Estimated by a model fitted to DFT

surrogate HSE06 gives a sulfur atom occupying an oxygen lattice site paired with a molybdenum atom occupying an indium lattice site in c-In2O3 (remark: shallow levels aren't counted) a transition level above valence band (+2/+1) of 2.11 eV.